Machine-learning estimates for real and hypothetical materials (not calculations).

non-crystalline Si0.69Sc0.25Ta0.06OxNy (N/(N+O) = 0.19) / ML-DFT-r2SCAN (remark: a learned potential made the glass) / formation energy: -2.7 eV/atom
amorphous Si10Se9Te81 / ML-r2SCAN+D3 (remark: a learned potential made the glass) / formation energy: 0.1 eV/atom